According to ML-r2SCAN+rVV10, C₁₇H₇BrMnBiO₄ (P1̄) has an E_form of -0.2 eV per atom.
According to ML-r2SCAN+U, Ba₂Cu₁₆O₂₉ (Pmm2) has a shear modulus of elasticity of 44 GPa.
At the ML-r2SCAN meta-GGA level, AlSi8As (Cc) shows an ion-clamped dielectric constant of 11.
According to an ML model of a dielectric-dependent hybrid+SOC, Pb₀.₅Ca₀.₅HfO₃/BaTi₀.₂₅Hf₀.₇₅O₃, (001) orientation, at the in-plane lattice constant of PbHf₀.₅Sn₀.₅O₃ (remark: this method failed a lab check) has a valence-band edge of the first layer above that of the second layer of 1.1 eV.
According to ML-r2SCAN+rVV10, amorphous Sb₂₅Te₃₃Se₄₂ (remark: a learned potential made the glass) has a Young's modulus E of 19 GPa.
According to ML-r2SCAN meta-GGA, C₂₁H₁₅NS₂ (P1̄) has a static dielectric constant ε_0 of 4.2.
According to ML-r2SCAN+rVV10 with HSE06 band edges, a Ba (110)/molybdite-type MoO₃ (100) stack has a Φ_Bn of 0.3 eV.
At the ML-r2SCAN, quasi-harmonic to first order level, calcium pyroniobate (Imma) shows an average linear CTE at room temperature (r2SCAN) of 10 ×10⁻⁶ K⁻¹.
According to ML-r2SCAN meta-GGA, largely disordered Y/ZrO₂, interfacial oxygen 7 nm⁻² (remark: a learned potential made the glass; this method failed a lab check) has a Φ_m,eff of 3.5 eV.
At the ML-r2SCAN, quasi-harmonic to first order level, MgTi2O5 (Cmcm) shows an average linear CTE at room temperature (r2SCAN) of 7 ×10⁻⁶ K⁻¹.
According to ML-r2SCAN+rVV10, the (210) surface of digallium pentatelluride (P4/mcc) has a specific surface energy of 0.3 J m⁻².
According to ML-HSE06+SOC, In₀.₀₆₂₅Ga₀.₉₃₇₅As₀.₈₇₅Sb₀.₁₂₅/Al₀.₈₇₅Ga₀.₁₂₅As₀.₈₁₂₅P₀.₁₈₇₅, (001) orientation, at the in-plane lattice constant of GaAs (remark: this method failed a lab check) has a conduction-band edge of the second layer above that of the first layer of 0.2 eV.
At the ML-r2SCAN+rVV10 level, bcc W (110) on tetragonal HgCdTe₂ (001) [zincblende (100)] (remark: this method failed a lab check) shows a work of separation W_sep of 2.0 J m⁻².
At the ML-r2SCAN+rVV10 level, a two-layer FeScTe₄ slab (remark: this method failed a lab check) shows an ideal work of separation of 0.36 J m⁻².
According to ML-PBEsol+SOC, As2Te (Cmcm) has a resistivity ρ at 300 K of 22 micro-ohm cm.
According to ML-r2SCAN+rVV10, a Li (110)/Co2Si-type Ni₂Si (101) stack (remark: this method failed a lab check) has a work of separation W_sep of 2.5 J m⁻².